Q: What does ML-r2SCAN give for the (001) surface of La4SnCSb in Cmcm?
A: The H adsorption energy (r2SCAN) is -0.84 eV.

Q: What does ML-r2SCAN give for the Al4Pd5 (301) surface in I4/mmm?
A: The *CO adsorption energy ΔE from r2SCAN is -0.99 eV.

Q: What does ML-RPBE give for the Mg2BeZn3Sb4 (0001) surface in P-3m1?
A: The S adsorption energy (RPBE) is -0.37 eV.

Q: What does ML-RPBE give for the Y3PtGa3 (201) surface in C2/m?
A: The ΔE_ads(CO) at the RPBE level is -1.34 eV.

Task: estimate the ML model of the study of adsorption in HSE06 (starting from r2SCAN+rVV10's structures) result for the Pd2AuHg (112) surface in I4/mmm.
Answer: ΔE_ads(CO) at the HSE06 level -1.40 eV

Q: What does ML-r2SCAN give for the YZr2Zn2 (100) surface in Cmcm?
A: The *H2O adsorption energy ΔE from r2SCAN is -1.07 eV.

Task: estimate the ML-RPBE result for the NbCoNi (121) surface in Imma.
Answer: N adsorption energy (RPBE) -1.50 eV

Task: estimate the ML-RPBE result for the Li2NiTeO6 (100) surface in Pnn2.
Answer: N adsorption energy (RPBE) 1.67 eV

Q: What does ML-RPBE give for the Ti6Nb6PdC8S8 (001) surface in C2/m?
A: The S adsorption energy (RPBE) is 0.61 eV.

Q: What does ML-r2SCAN give for the IrCo4 (310) surface in I4/m?
A: The *H2O adsorption energy ΔE from r2SCAN is -0.56 eV.

Task: estimate the ML-r2SCAN result for the (31-1) surface of Sc4N3 in C2/m.
Answer: *OH adsorption energy ΔE from r2SCAN -2.49 eV

Task: estimate the ML model of the study of adsorption in HSE06 (starting from r2SCAN's structures) result for the KAg3Se2 (11-2) surface in C2/m.
Answer: ΔE_ads(H2O) at the HSE06 level -0.39 eV